Machine-learning estimates for known or invented materials

- C15H15N3O5Zn in P-1: ML-r2SCAN+rVV10 ΔH_f -0.34 eV/atom
- In9Sn3P3Se14 in C2: ML-DD-r2SCANH with spin-orbit coupling predicted E_g 1.30 eV
- scandium sesquisulfide(0001) surface in R-3m: ML-r2SCAN+D4 surface energy γ 0.09 J/m2
- gallium orthoniobate(11-1) surface in P2/c: ML-DFT-r2SCAN IP 7.63 eV
- CaBiFeTiO6 in R3, (02-21) surface: ML-r2SCAN+rVV10 surface energy γ 1.29 J/m2
- Cd4MnS5 in R-3m, indium-on-cadmium substitution (In_Cd): ML-DFT-HSE06 (remark: further charges may be stable) (+1/0) thermodynamic transition level above the valence band edge 1.62 eV
- bcc calcium metal, Ru at infinite dilution: ML-DFT-r2SCAN dissolution energy from the elemental solute 0.87 eV
- Li2CrP2O7 in P21: ML-r2SCAN+U (remark: without LO-TO splitting) ω_max(Γ) 1199 1/cm
- Cu11TiBi5 in Cm: ML-DFT-r2SCAN (remark: without LO-TO splitting) ω_max(Γ) 240 1/cm
- zinc-blende BeTe(110)/tetragonal AgInS2(110) heterointerface: ML-r2SCAN+rVV10 with HSE06 band edges ΔE_v (BeTe relative to AgInS2) 0.82 eV
- Lu(OH)2Br in P21/m: ML-DFT-HSE06 predicted E_g 5.27 eV
- 1L-BiOBr on a PtTe2 electrode: ML-r2SCAN+rVV10 with HSE06 band edges (remark: this method failed a lab check) electron barrier height -0.28 eV